Estimates, from a fitted model

# ML-estimated formation enthalpy [eV/atom]; ML-estimated melting point [K]
Be8C4H3Hf2N13 -0.79 1503
Tl2Se3 -0.23 645
Ti3Sn [P63/mmc] -0.38 1764
Ba2MnO4 -2.7 1761
CdSc2O4 -3.2 2269
O7Pt4 -0.55 1564
Ag9RbSe5 -0.27 1094
CrLi3H6 -0.26 751
Bi3La5 -1.0 1983
Rh6ZrHfO13 -1.8 1921
Na17Ge4 -0.17 728
LaNaRb2Cl6 -2.4 980
Bi4Sr3S9 -1.1 1277
K2PtO2 -1.3 1280
V2Ba2S7 -1.5 1298
TiS0.0384C0.9226 -1.0 3129